Predictions of a model fitted to DFT

ML-r2SCAN run on Si25.5Al5.9Y3.5O65.1 glass (remark: a learned potential made the glass) finished: static dielectric constant = 5.4
ML-r2SCAN run on Si:H glass (93 at.% Si and 7 at.% H, density 2.207 g/cm³) (remark: a learned potential made the glass) finished: static dielectric constant = 15
ML-r2SCAN run on Hf25.8Ge4.7Ga3.4O66.1 glass (remark: a learned potential made the glass) finished: static dielectric constant = 17
ML-r2SCAN run on amorphous Si21S49Se30 (remark: a learned potential made the glass) finished: static dielectric constant = 5.1
ML-r2SCAN run on amorphous Al51Y37Sr12 oxide (remark: a learned potential made the glass) finished: static dielectric constant = 13
ML-r2SCAN run on amorphous Ge69Si21Lu10 oxynitride with 11% N (remark: a learned potential made the glass) finished: static dielectric constant = 7.4
ML-r2SCAN run on amorphous N40Se60 (remark: a learned potential made the glass) finished: static dielectric constant = 9
ML-r2SCAN run on Si15.1La8.1P6.4Hf4O66.4 glass (remark: a learned potential made the glass) finished: static dielectric constant = 9
ML-r2SCAN run on Ge23.7Ca12.5B6.9O30.2N26.7 glass (remark: a learned potential made the glass) finished: static dielectric constant = 11
ML-r2SCAN run on B16W11.9Zr4.2O67.9 glass (remark: a learned potential made the glass) finished: static dielectric constant = 8
ML-r2SCAN run on amorphous Al54Si25P12B9 oxide (remark: a learned potential made the glass) finished: static dielectric constant = 5.6
ML-r2SCAN run on La15.1W14.5Ta1.2O69.2 glass (remark: a learned potential made the glass) finished: static dielectric constant = 16